Neural-network predictions for possibly hypothetical materials:

Calculations on Pb<sub>8</sub>Ti<sub>15</sub>SiO<sub>48</sub> in Cm with ML-DFT-r2SCAN yield a linear birefringence of 0.161.
With ML-DFT-r2SCAN, we obtain for K<sub>4</sub>La<sub>3</sub>Si<sub>3</sub>O<sub>12</sub>Cl in P-43n a linear birefringence of 0.001.
With ML-r2SCAN and r2SCAN+rVV10, we obtain for Hg3AsS4Br in P63mc a linear birefringence of 0.511.
Calculations on Ag3TaSe2S2 in P-1 with ML-DFT-HSE06 yield a linear birefringence of 0.056.